A fitted model's guesses (not first-principles results).

the C2/c lanthanum niobate (110)/F-43m gallium arsenide (111)B interface, lattice match 2 was studied in ML-r2SCAN+rVV10 (remark: this method failed a lab check), where its ideal work of separation (W_sep) equals 1.10 J m⁻².

amorphous AlNaSrPOx (Al:Na:Sr:P = 42:29:19:10) was studied in ML-r2SCAN with HSE06's shift (remark: a learned potential made the glass; this method failed a lab check), where its estimated Tauc bandgap Eg equals 5.11 eV.

the SnO2 (010) surface [C2/c] was studied in ML-r2SCAN meta-GGA, where its surface energy per unit area equals 1.04 J m⁻².

CrB on InP(001) was studied in ML-r2SCAN with HSE06 band edges (remark: this method failed a lab check), where its ΦBn equals 0.32 eV.

Within ML-r2SCAN+rVV10, the Fm-3m strontium oxide (100)/Pa-3 MgSe2(100) interface (remark: this method failed a lab check) is found to have an ideal work of separation (W_sep) of 0.42 J m⁻².

Within ML-r2SCAN+rVV10 with HSE06 band edges, F-43m gallium antimonide (111)A with a Pm-3m PdCu3(111) overlayer (remark: this method failed a lab check) is found to have a ΦBn of 0.54 eV.

Within ML-r2SCAN with HSE06 band edges, PtSn on O-terminated diamond(001) (remark: this method failed a lab check) is found to have a ΦBn of 3.05 eV.

the iridium(110)–monolayer MoSi2N4 interface was studied in ML-r2SCAN+rVV10 with HSE06 band edges (remark: this method failed a lab check), where its ΦBn equals 0.28 eV.

Ra3NbAs3O [P-4] was studied in ML-r2SCAN+rVV10, where its average LTC at room temperature excluding isotope scattering, from r2SCAN Boltzmann transport calculations equals 1.61 W m⁻¹ K⁻¹.

A N atom occupying an O lattice site (N_{O}) in YOF [P4/nmm] was studied in ML-DD-RSH-CAM (remark: further charges may be stable), where its acceptor ionization energy (-/0) equals 3.61 eV.

S-doped Ir at 750 K was studied in ML-r2SCAN meta-GGA, where its grain boundary segregation free energy equals -1.83 eV.

Within ML-r2SCAN meta-GGA, amorphous Te–Se (17 at.% Te and 83 at.% Se) (remark: a learned potential made the glass) is found to have an εs of 12.7.

the interface between TiZn2 and c-BN(001) was studied in ML-r2SCAN with HSE06 band edges (remark: this method failed a lab check), where its ΦBn equals 3.06 eV.

amorphous PZnOx (P:Zn = 69:31) was studied in ML-r2SCAN meta-GGA (remark: a learned potential made the glass), where its εs equals 5.96.

Within ML-r2SCAN meta-GGA, SrSiTeO6 [P2/m] is found to have a me* of 0.63 mₑ.

amorphous MgZnZrOx (Mg:Zn:Zr = 59:32:9) was studied in ML-r2SCAN+rVV10 (remark: a learned potential made the glass), where its modulus of elasticity equals 115 GPa.

amorphous BSiKHfOx (B:Si:K:Hf = 51:22:20:7) was studied in ML-r2SCAN+rVV10 (remark: a learned potential made the glass), where its modulus of elasticity equals 35.2 GPa.

amorphous bismuth aluminum lanthanum oxide (Al/(Bi+Al+La) = 0.45, La/(Bi+Al+La) = 0.1) was studied in ML-r2SCAN with HSE06's shift (remark: a learned potential made the glass; this method failed a lab check), where its estimated Tauc bandgap Eg equals 3.59 eV.

Rb2ZnO2 [Immm] was studied in ML-r2SCAN+U, where its formation energy equals -1.41 eV/atom.

a Pt3Sn(111)/zirconium carbide (110) stack was studied in ML-r2SCAN+rVV10 (remark: this method failed a lab check), where its separation work equals 3.86 J m⁻².

the Na6OSe2 (0001) surface [P-3m1] was studied in ML-r2SCAN meta-GGA, where its ionization energy equals 3.44 eV.

Within ML-r2SCAN meta-GGA, Ca3Cu2Ga9 [Immm] is found to have a formation energy of -0.41 eV/atom.

Within ML-r2SCAN meta-GGA, Ag3Al2Ga2 [C2/m] is found to have a ħω_p of 6.71 eV.

Within ML-r2SCAN meta-GGA, Tl3PaZr2S6 [P-1] is found to have a formation energy of -1.37 eV/atom.